Properties predicted by machine learning for materials that may not exist (not simulated directly)

glassy 38ZrO₂-33SrO-29SiO₂ (mol%) by ML-r2SCAN+rVV10 (remark: a learned potential made the glass) → mass density ρ_m 4.2 g cm⁻³
glassy 82.1In₂O₃-6.6Bi₂O₃-11.3GeO₂ (mol%) by ML-r2SCAN+rVV10 (remark: a learned potential made the glass) → mass density ρ_m 6.9 g cm⁻³
amorphous Pb42Hf38La16W4 oxide by ML-r2SCAN+rVV10 (remark: a learned potential made the glass) → mass density ρ_m 8.3 g cm⁻³
amorphous Al57Ti22Sr15Ni6 oxide by ML-r2SCAN+rVV10 (remark: a learned potential made the glass) → mass density ρ_m 3.6 g cm⁻³